Surrogate-model predictions for possibly hypothetical materials (not first-principles results).

According to ML-r²SCAN+rVV10, W₆Pb₃Te₂S₃ (P2₁/m, No. 11) has a K0 of 46.6 GPa.
According to ML-r²SCAN+rVV10, Y₆Ir₂AuTe₃ (C2/m, No. 12) has a K0 of 76 GPa.
According to ML-r²SCAN+rVV10, C₁₄H₁₆N₄S₂Si (P-1, No. 2) has a K0 of 11.4 GPa.
At the ML-r²SCAN+rVV10 level, Sr₈SeS₃F₈ (P1, No. 1) shows a K0 of 61 GPa.
At the ML-DFT-r2SCAN level, RbAlGeO₄ (P31c, No. 159) shows a K0 of 65 GPa.
At the ML-DFT-r2SCAN level, Cu₂Rh₃Au₂ (P-1, No. 2) shows a K0 of 190 GPa.
According to ML-r²SCAN+rVV10, Pt₂Ca (P6₃/mmc, No. 194) has a K0 of 155 GPa.
At the ML-DFT-r2SCAN level, MnAl₂GaRuRh₃ (P4/mmm, No. 123) shows a K0 of 207 GPa.
At the ML-DFT-r2SCAN level, CaGa2O4 (Fd-3m) shows a K0 of 165 GPa.
According to ML-r²SCAN+U+rVV10, Ag4Mn3O8 (R32) has a K0 of 141 GPa.
According to ML-r²SCAN+rVV10, BaLa₇Br₆SeS (Pmmm, No. 47) has a K0 of 48.6 GPa.
At the ML-DFT-PBEsol level, Cu₂InAlO₄ (I-4, No. 82) shows a K0 of 127 GPa.
According to ML-r²SCAN+rVV10, SmAlSCl₂F₂ (Pm, No. 6) has a K0 of 40.6 GPa.
According to ML-DFT-r2SCAN, Co₂₁Ga₂B₆ (Fmm2, No. 42) has a K0 of 227 GPa.
At the ML-DFT-r2SCAN level, MnSc₃S₆ (R3, No. 146) shows a K0 of 80 GPa.
According to ML-DFT-r2SCAN, HfNb₂Mo (Fm-3m, No. 225) has a K0 of 173 GPa.
At the ML-DFT-r2SCAN level, VZr₂PdCu₂Si₃ (Amm2, No. 38) shows a K0 of 158 GPa.
At the ML-r²SCAN+rVV10 level, NaCd₂GaTe₄ (R32, No. 155) shows a K0 of 25.8 GPa.
At the ML-DFT-r2SCAN level, K₂Mg₃O₈ (P4bm, No. 100) shows a K0 of 62 GPa.
At the ML-DFT-r2SCAN level, ScZrPtGe (F-43m, No. 216) shows a K0 of 134 GPa.
At the ML-r²SCAN+rVV10 level, C₁₂H₁₃ClN₂O (Pmn2₁, No. 31) shows a K0 of 12.8 GPa.
At the ML-DFT-r2SCAN level, Mg₃Cd₃Pd₄Rh₂ (Imma, No. 74) shows a K0 of 122 GPa.
According to ML-r²SCAN+U, LiLa₄CoO₈ (Cmmm, No. 65) has a K0 of 145 GPa.
At the ML-DFT-r2SCAN level, LaSnGe2 (Cmcm) shows a K0 of 65 GPa.
According to ML-r²SCAN+rVV10, Fe₂Si₅O₁₃ (P-1, No. 2) has a K0 of 45.0 GPa.
According to ML-DFT-r2SCAN, Ti₃Nb₃Cr₂Te₂₂ (Cmcm, No. 63) has a K0 of 26.1 GPa.
According to ML-DFT-r2SCAN, LaPaCr₂Ga₄Cu₆ (R-3m, No. 166) has a K0 of 105 GPa.
At the ML-DFT-r2SCAN level, YInMgSiO₆ (P1, No. 1) shows a K0 of 148 GPa.
At the ML-DFT (LDA) level, Ca₂LaHg₃ (Cmmm, No. 65) shows a K0 of 51.9 GPa.
At the ML-DFT-r2SCAN level, Ca2Cu3MgP4 (P-4m2) shows a K0 of 86 GPa.
At the ML-DFT-r2SCAN level, La3Ti3Al8BiIr4 (P-62m) shows a K0 of 110 GPa.
According to ML-r²SCAN+rVV10, half-Heusler HfRhBi has a K0 of 144 GPa.